Machine-learning estimates, not calculations

crystal & method & remark & work of separation [J/m^2] \\
\hline
bcc Ta(110) on a hexagonal CaAgP(10-10) substrate & ML-predicted r2SCAN+rVV10 & this method failed a lab check: work of separation & 3.1 \\
hexagonal HfB2(0001) on a C15 MgCu2(111) substrate & ML-predicted r2SCAN+rVV10 & - & 4.1 \\
tetragonal PrSF(001) on a TiO2(112) (I4_1/amd) substrate & ML-predicted r2SCAN+rVV10 & - & 1.1 \\
orthorhombic PtSi(011) on a hexagonal BaNiO3(10-10) substrate & ML-predicted r2SCAN+rVV10 & this method failed a lab check: work of separation & 2.2 \\
F-43m BAs(110) on Fm-3m Li3Sb(110) & ML-predicted r2SCAN+rVV10 & - & 1 \\
cubic ZrRh3(110) on a hexagonal Ti(0001) substrate & ML-predicted r2SCAN+rVV10 & - & 5.7 \\
orthorhombic RuB2(110) on an α-GaGeTe(0001) substrate & ML-predicted r2SCAN+rVV10 & this method failed a lab check: work of separation & 0.5 \\
fcc Cu(100) on a cubic SrS(100) substrate & ML-predicted r2SCAN+rVV10 & this method failed a lab check: work of separation & 0.9 \\
Pnnm CrB4(101) on Pm-3m Ni3Ge(100) & ML-predicted r2SCAN+rVV10 & - & 4.8 \\
orthorhombic ScGe2(010) on a cubic SrTiO3(110) substrate & ML-predicted r2SCAN+rVV10 & this method failed a lab check: work of separation & 1.5 \\
Im-3m Nb(111) on Fm-3m Fe3Si(111) & ML-predicted r2SCAN+rVV10 & - & 4.7 \\
tetragonal MnPd(110) on an orthorhombic IrGe(001) substrate & ML-predicted r2SCAN+rVV10 & - & 2.9 \\
P213 CoSi(110) on P6222 CrSi2(10-10) & ML-predicted r2SCAN+rVV10 & this method failed a lab check: work of separation & 4 \\
cubic InAs(100) on an antiperovskite Na3OCl(100) substrate & ML-predicted r2SCAN+rVV10 & - & 1.4 \\
Im-3m Cr(100) on P63/mmc LiNbO2(0001) & ML-predicted r2SCAN+rVV10 & this method failed a lab check: work of separation & 0.5 \\
tetragonal MnGa(001) on a cubic NiAl(110) substrate & ML-predicted r2SCAN+rVV10 & - & 3.4 \\
NiAl(110) on top of scheelite-type BaWO4(101) & ML-predicted r2SCAN+rVV10 & this method failed a lab check: a work of adhesion's change between two substrates & 0.5 \\
hexagonal Sc5Si3(0001) on an orthorhombic CaAg(010) substrate & ML-predicted r2SCAN+rVV10 & - & 1.6 \\
fcc Ni(110) on an orthorhombic RuSb2(010) substrate & ML-predicted r2SCAN+rVV10 & this method failed a lab check: work of separation & 2.4 \\
trigonal Ta2C(0001) on a tetragonal WO3(001) substrate & ML-predicted r2SCAN+rVV10 & this method failed a lab check: work of separation & 2.6 \\
hexagonal Ti2InN(0001) on a L10 NbIr(100) substrate & ML-predicted r2SCAN+rVV10 & - & 5.5 \\
anti-ThCr2Si2-type Gd2BiO2(103) on an orthorhombic PtO2(110) substrate & ML-predicted r2SCAN+rVV10 & this method failed a lab check: work of separation & 3 \\
rhombohedral As(0001) on a bcc K(111) substrate & ML-predicted r2SCAN+rVV10 & - & 0.7 \\
cubic HoTe(100) on a tetragonal TlSe(211) substrate & ML-predicted r2SCAN+rVV10 & this method failed a lab check: work of separation & 1 \\
hexagonal AgCoO2(10-10) on a tetragonal AgAlSe2(101) substrate & ML-predicted r2SCAN+rVV10 & - & 1.2 \\
cubic CdS(110) on a cubic PbSe(110) substrate & ML-predicted r2SCAN+rVV10 & - & 0.8 \\
tetragonal Hf3Si2(100) on a L10 MnPt(110) substrate & ML-predicted r2SCAN+rVV10 & - & 3.8 \\
β-WP2(010) on a fcc Pd(110) substrate & ML-predicted r2SCAN+rVV10 & - & 3.4 \\
cubic Fe3O4(110) on a rock-salt LiH(100) substrate & ML-predicted r2SCAN+rVV10 & this method failed a lab check: work of separation & 1.4 \\
tetragonal NbP(101) on an orthorhombic CaSO4(100) substrate & ML-predicted r2SCAN+rVV10 & this method failed a lab check: work of separation & 0.9 \\
tetragonal Co2B(101) on a wurtz-stannite Cu2MgSiS4(010) substrate & ML-predicted r2SCAN+rVV10 & this method failed a lab check: work of separation & 1.3 \\
fcc Au(100) on a rhombohedral RbNdSe2(10-14) substrate & ML-predicted r2SCAN+rVV10 & this method failed a lab check: work of separation & 0.9 \\